Predictions of a model fitted to DFT for possibly hypothetical materials (not calculations).

tetragonal AgS2Tm (space group I-42m, No. 121), for T = 300 K | ML-r2SCAN meta-GGA | median lifetime (heat carriers): 11.7 ps
hexagonal Ge3La2Zn6 (space group P-62m, No. 189) | ML-r2SCAN meta-GGA | states at Fermi level: 0.108 per eV per atom
tetragonal Au2CuNi (space group P4/mmm, No. 123) | ML-r2SCAN meta-GGA | mean interband ε2 from 800 to 2500 nm: 36.7
orthorhombic GaS4Sb (space group Imma, No. 74) | ML-r2SCAN shifted to the HSE06 gap | refractive index at 589 nm (along c): 2.93
tetragonal BaBiO4Sr (space group I4mm, No. 107) | ML-r2SCAN meta-GGA | cohesive energy: 4.71 eV/atom
YbAl3Mn4Ca12 (space group Im-3) | ML-r2SCAN+U | interband ε2 (1.25 eV): 23.2
orthorhombic Ca2Se3Sr (space group Fddd, No. 70), Se_i, optimal growth conditions for forming the defect | ML-r2SCAN+rVV10 with HSE06 band edges (remark: further charges may be stable) | formation energy with Fermi level at valence band top (charge 0): 1.82 eV
monoclinic Cd7Cu2Pd3Y9 (space group Pm, No. 6) | ML-r2SCAN meta-GGA | density: 6.87 g/cm³